Hg0.3125Mg0.6875S0.625Te0.375/Ga0.6875In0.3125P heterostructure, pseudomorphic on GaAs(001) by ML-HSE06 with spin–orbit coupling (remark: this method failed a lab check) => valence-band offset (Hg0.3125Mg0.6875S0.625Te0.375 minus In0.3125Ga0.6875P) 0.00 eV
In0.8125Al0.1875As0.75Sb0.25/InAs on In0.4375Ga0.5625Sb(001) by ML-HSE06 with spin–orbit coupling (remark: this method failed a lab check) => valence-band offset (In0.8125Al0.1875As0.75Sb0.25 minus InAs) 0.09 eV
Si0.75Sn0.25/Si0.875Ge0.125 on GaAs(001) by ML-HSE06 with spin–orbit coupling (remark: this method failed a lab check) => valence-band offset (Si0.75Sn0.25 minus Si0.875Ge0.125) 0.21 eV
In0.125Al0.6875Ga0.1875P/Al0.75In0.25As heterostructure, pseudomorphic on In0.25Ga0.75P(001) by ML-HSE06 with spin–orbit coupling (remark: this method failed a lab check) => valence-band offset (In0.125Al0.6875Ga0.1875P minus In0.25Al0.75As) -0.64 eV
GaSb/AlSb0.25As0.75 heterostructure, pseudomorphic on InAs(001) by ML-HSE06 with spin–orbit coupling (remark: this method failed a lab check) => valence-band offset (GaSb minus AlAs0.75Sb0.25) 0.68 eV
AlAs0.0625P0.6875Sb0.25/ZnTe0.0625Se0.9375 heterostructure, pseudomorphic on Si0.5Ge0.5(001) by ML-HSE06 with spin–orbit coupling (remark: this method failed a lab check) => valence-band offset (AlAs0.0625P0.6875Sb0.25 minus ZnSe0.9375Te0.0625) 0.56 eV
GaSb0.625As0.375/Al0.75Ga0.25As0.375Sb0.625 heterostructure, pseudomorphic on AlAs0.75P0.25(001) by ML-HSE06 with spin–orbit coupling (remark: this method failed a lab check) => valence-band offset (GaAs0.375Sb0.625 minus Al0.75Ga0.25As0.375Sb0.625) 0.35 eV
InAs/Hg0.625Cd0.375S on InAs(110) by ML-HSE06 with spin–orbit coupling (remark: this method failed a lab check) => valence-band offset (InAs minus Hg0.625Cd0.375S) 0.64 eV
Ga0.875Al0.125As/Ga0.375Al0.625As heterostructure, pseudomorphic on AlAs(001) by ML-HSE06 with spin–orbit coupling (remark: this method failed a lab check) => valence-band offset (Al0.125Ga0.875As minus Al0.625Ga0.375As) 0.30 eV
CdSe0.0625S0.9375/Si heterostructure, pseudomorphic on GaAs(001) by ML-HSE06 with spin–orbit coupling (remark: this method failed a lab check) => valence-band offset (CdS0.9375Se0.0625 minus Si) -1.15 eV
Ga0.3125In0.6875P/AlSb0.4375As0.5625 heterostructure, pseudomorphic on InP(001) by ML-HSE06 with spin–orbit coupling (remark: this method failed a lab check) => valence-band offset (In0.6875Ga0.3125P minus AlAs0.5625Sb0.4375) -0.27 eV
Ga0.75In0.25Sb/In0.4375Al0.5625As0.5625Sb0.4375 heterostructure, pseudomorphic on InP(001) by ML-HSE06 with spin–orbit coupling (remark: this method failed a lab check) => valence-band offset (In0.25Ga0.75Sb minus In0.4375Al0.5625As0.5625Sb0.4375) 0.73 eV
In0.0625Al0.0625Ga0.875P/Al0.125Ga0.875As0.25P0.75 heterostructure, pseudomorphic on Al0.8125Ga0.1875P(001) by ML-HSE06 with spin–orbit coupling (remark: this method failed a lab check) => valence-band offset (In0.0625Al0.0625Ga0.875P minus Al0.125Ga0.875As0.25P0.75) -0.14 eV
Ga0.9375Al0.0625As/Al0.875Ga0.125As0.875P0.125 heterostructure, pseudomorphic on GaAs(110) by ML-HSE06 with spin–orbit coupling (remark: this method failed a lab check) => valence-band offset (Al0.0625Ga0.9375As minus Al0.875Ga0.125As0.875P0.125) 0.53 eV
Ge0.90625Si0.09375/GaAs0.25P0.625Sb0.125 heterostructure, pseudomorphic on GaAs(110) by ML-HSE06 with spin–orbit coupling (remark: this method failed a lab check) => valence-band offset (Si0.09375Ge0.90625 minus GaAs0.25P0.625Sb0.125) 0.55 eV
In0.0625Al0.9375As/Hg0.5625Zn0.4375S0.1875Se0.625Te0.1875 on InP(001) by ML-HSE06 with spin–orbit coupling (remark: this method failed a lab check) => valence-band offset (In0.0625Al0.9375As minus Hg0.5625Zn0.4375S0.1875Se0.625Te0.1875) -0.06 eV
Cd0.5625Zn0.4375Se/ZnTe heterostructure, pseudomorphic on Zn0.25Mg0.75S(110) by ML-HSE06 with spin–orbit coupling (remark: this method failed a lab check) => valence-band offset (Zn0.4375Cd0.5625Se minus ZnTe) -1.04 eV
Cd0.6875Zn0.3125S/In0.375Al0.5625Ga0.0625As heterostructure, pseudomorphic on InAs(001) by ML-HSE06 with spin–orbit coupling (remark: this method failed a lab check) => valence-band offset (Zn0.3125Cd0.6875S minus In0.375Al0.5625Ga0.0625As) -0.99 eV
In0.625Ga0.375As0.9375P0.0625/ZnTe0.125Se0.875 heterostructure, pseudomorphic on InP(001) by ML-HSE06 with spin–orbit coupling (remark: this method failed a lab check) => valence-band offset (In0.625Ga0.375As0.9375P0.0625 minus ZnSe0.875Te0.125) 0.55 eV
Mg0.75Cd0.25S/In0.375Al0.3125Ga0.3125P heterostructure, pseudomorphic on MgS(001) by ML-HSE06 with spin–orbit coupling (remark: this method failed a lab check) => valence-band offset (Cd0.25Mg0.75S minus In0.375Al0.3125Ga0.3125P) -1.60 eV
In0.5625Ga0.4375As0.375P0.625/GaSb0.5625As0.4375 heterostructure, pseudomorphic on InP(001) by ML-HSE06 with spin–orbit coupling (remark: this method failed a lab check) => valence-band offset (In0.5625Ga0.4375As0.375P0.625 minus GaAs0.4375Sb0.5625) -0.60 eV
AlAs/ZnTe0.3125Se0.6875 heterostructure, pseudomorphic on GaAs(001) by ML-HSE06 with spin–orbit coupling (remark: this method failed a lab check) => valence-band offset (AlAs minus ZnSe0.6875Te0.3125) -0.14 eV
In0.375Ga0.625As0.8125Sb0.1875/In0.75Al0.25As0.125P0.875 heterostructure, pseudomorphic on InP(001) by ML-HSE06 with spin–orbit coupling (remark: this method failed a lab check) => valence-band offset (In0.375Ga0.625As0.8125Sb0.1875 minus In0.75Al0.25As0.125P0.875) 0.66 eV
Ge0.6875Si0.3125/Ge0.75Si0.25 heterostructure, pseudomorphic on Si0.75Ge0.25(001) by ML-HSE06 with spin–orbit coupling (remark: this method failed a lab check) => valence-band offset (Si0.3125Ge0.6875 minus Si0.25Ge0.75) -0.06 eV